Predictions of a model fitted to DFT for real and hypothetical materials:

crystal & space group & theory & result \\
\hline
RhIn3Ga3Ge2 & #189 & ML-DFT-r2SCAN & spin-orbit-corrected formation energy per atom -0.1 eV atom⁻¹ \\
Nb2TaCo4As4 & #71 & ML-DFT-r2SCAN & ρ0λ product 24 ×10⁻¹⁶ Ω m² \\
BaFe(LaO3)2 & #2 & ML-r²SCAN+U & hydrostatic bulk modulus 109 GPa \\
Rb2Co3S4 & #72 & ML-r²SCAN and HSE06 & wavenumber of the most intense infrared band 292 cm^-1 \\
ScCuB6TeO7 & #2 & ML-DFT-r2SCAN & upper limit of the phonon spectrum 1624 cm^-1 \\
MgNi7C32O32 & #34 & ML-r²SCAN+rVV10 & Pugh's ratio B/G 2.2 \\
Sr3Ca12Er & P4/mmm & ML-DFT-r2SCAN & Pugh's ratio B/G 2.1 \\
C10H8CaCl2N2 & Pban & ML-r²SCAN+rVV10 & 12 component of the elastic stiffness tensor in Voigt notation 12 GPa \\